Predictions of a model fitted to DFT for known or invented materials (not calculations).

[ML-r²SCAN] Mg4Mn2Zn3Ag27 (I4/mmm): predicted energy gap = 0.00 eV
[ML-r²SCAN] a-TaLaSiOx (Ta:La:Si = 39:34:27) (remark: a learned potential made the glass): formation energy per atom = -3.24 eV/atom